Machine-learning estimates, not calculations

fluorite CaF2, Ta in place of one Ca atom paired with an extra, interstitial Li atom | estimated HSE06 | stabilization energy of the pair in Ta_Ca(-1) + Li_i(+1) → Ta_Ca–Li_i(0) 1.2 eV
c-In2O3, Zr on In's site next to interstitial In | estimated HSE06 | complex binding energy for total charge +2 -0.18 eV